Learned estimates of DFT results for possibly hypothetical materials.

Calculations on K2ScI5 [Pnma, No. 62] with ML-HSE06 yield an estimated band gap of 3.29 eV. With ML-r2SCAN, we obtain for Ba4Sc15Cu2Ir12Au5 [I4/m] a shear modulus of 31.1 GPa. With ML-r2SCAN, we obtain for amorphous La19.9Si14.4Ta2.6O59.4N3.8 (remark: a learned potential made the glass) an estimated gap with tail states of 3.92 eV. With ML-HSE06 with spin–orbit coupling, we obtain for the interface of In0.5Ga0.5As0.5P0.5 with InGaAs (In content 50%), pseudomorphic on InSb(110) (remark: this method failed a lab check) an electron barrier from the first layer into the second of -0.11 eV.